Rough figures, taken from calculations and perturbed at random

Compound; Symmetry; Case; Functional; Remark; Result
monoclinic zirconia; -; yttrium replacing zirconium paired with aluminum replacing zirconium; approximate HSE06; the host may rearrange around Al_Zr–Y_Zr(0); binding energy (positive if they attract) (between neutral defects) 1.36 eV
monoclinic gallium oxide; -; germanium replacing gallium paired with carbon replacing oxygen; approximate HSE06; -; binding energy (positive if they attract) (C_O(-2) + Ge_Ga(+1) → C_O–Ge_Ga(-1)) 1.9 eV
monoclinic hafnium oxide; -; zirconium replacing hafnium paired with strontium replacing hafnium; approximate HSE06; the host may rearrange around Sr_Hf(0); binding energy (positive if they attract) (between neutral defects) -0.56 eV
HfZrO4; Pc; Sc on Hf's site next to Sc on Hf's site, an ordered alloy; approximate HSE06; -; binding energy (positive if they attract) (between neutral defects) 0.88 eV
diamond cubic silicon; -; substitutional antimony impurity paired with a substitutional boron impurity; approximate HSE06; -; binding energy (positive if they attract) (between neutral defects) 1.99 eV
4H-SiC; P63mc; As on Si's site next to C on Si's site; approximate HSE06; -; binding energy (positive if they attract) (As_Si(+1) + C_Si(0) → As_Si–C_Si(+1)) -0.12 eV
quartz (silica); P3221; potassium interstitial defect paired with magnesium replacing silicon; approximate HSE06; -; binding energy (positive if they attract) (Fermi level at mid-gap) 2.79 eV
diamond (carbon); -; carbon self-interstitial paired with a substitutional magnesium impurity; approximate HSE06; Mg_C–C_i(+2) has rearranged away from the named sites; binding energy (positive if they attract) (Mg_C(+1) + C_i(+1) → Mg_C–C_i(+2)) 7.81 eV
IGZO; P2/m; magnesium replacing zinc paired with hafnium replacing indium, compositionally ordered alloy; approximate HSE06; -; binding energy (positive if they attract) (Fermi level at mid-gap) -0.09 eV
wurtzite gallium nitride; -; germanium replacing gallium paired with fluorine replacing nitrogen; approximate HSE06; -; binding energy (positive if they attract) (Fermi level at the conduction band's bottom) 1.27 eV
zinc-blende gallium arsenide; F-43m; sulfur replacing arsenic paired with magnesium replacing gallium; approximate HSE06; -; binding energy (positive if they attract) (between neutral defects) 1.92 eV
2H-aluminum nitride; -; zirconium replacing aluminum paired with boron replacing aluminum; approximate HSE06; -; binding energy (positive if they attract) (B_Al(0) + Zr_Al(-1) → B_Al–Zr_Al(-1)) 1.05 eV